Learned estimates of DFT results for real and hypothetical materials.

crystal & theory & remark & result \\
\hline
a-SiTaYON (16.3 at.% Si, 13.8 at.% Ta, 1.9 at.% Y, 63.9 at.% O and 4.1 at.% N) & ML-DFT-r2SCAN & a learned potential made the glass & predicted band gap E$_{g}$ including band-tail states 3.37 eV \\
a-Te-Se-Ga-Ge-As (23 at.% Se, 19 at.% Ga, 14 at.% Ge and 9 at.% As, balance Te) & ML-r2SCAN+D3 & a learned potential made the glass & predicted bandgap energy with band tails omitted 1.27 eV \\
amorphous lanthanum silicon scandium tantalum oxide (La$_{0.39}$Si$_{0.32}$Sc$_{0.23}$Ta$_{0.06}$O$_{1.72}$) & ML-DFT-HSE06 & a learned potential made the glass & predicted band gap E$_{g}$ including band-tail states 5.50 eV \\
a-TaSiYON (17.3 at.% Ta, 10.5 at.% Si, 8.3 at.% Y, 38.3 at.% O and 25.6 at.% N) & ML-DFT-r2SCAN & a learned potential made the glass & predicted band gap E$_{g}$ including band-tail states 2.68 eV \\
a-Si-Sc-Ta-O (cation ratio Si:Sc:Ta = 77:16:7) & ML-DFT-r2SCAN & a learned potential made the glass & predicted band gap E$_{g}$ including band-tail states 4.30 eV \\
amorphous magnesium silicon lanthanum oxide (Mg$_{0.42}$Si$_{0.34}$La$_{0.24}$O$_{1.46}$) & ML-DFT-HSE06 & a learned potential made the glass & predicted band gap E$_{g}$ including band-tail states 5.45 eV \\
a-Se-Si-Ge (19 at.% Si and 18 at.% Ge, balance Se) & ML-DFT-HSE06 & a learned potential made the glass & predicted bandgap energy with band tails omitted 2.50 eV \\
amorphous silicon magnesium lanthanum aluminum oxide (Si$_{0.63}$Mg$_{0.23}$La$_{0.08}$Al$_{0.06}$O$_{1.7}$) & ML-DFT-HSE06 & a learned potential made the glass & predicted band gap E$_{g}$ including band-tail states 5.60 eV \\
a-As-S-Si-Ge (43 at.% S, 8 at.% Si and 6 at.% Ge, balance As) & ML-r2SCAN+D3 & a learned potential made the glass & predicted bandgap energy with band tails omitted 1.86 eV \\
a-SiYTaON (18.1 at.% Si, 17.3 at.% Y, 3.9 at.% Ta, 38.2 at.% O and 22.5 at.% N) & ML-DFT-HSE06 & a learned potential made the glass & predicted band gap E$_{g}$ including band-tail states 3.97 eV \\
a-S-Ge-Sb (28 at.% Ge and 7 at.% Sb, balance S) & ML-r2SCAN+D3 & a learned potential made the glass & predicted bandgap energy with band tails omitted 2.32 eV \\
a-S-Al-Ge-Se-As (17 at.% Al, 14 at.% Ge, 9 at.% Se and 6 at.% As, balance S) & ML-r2SCAN+D3 & a learned potential made the glass & predicted bandgap energy with band tails omitted 2.31 eV \\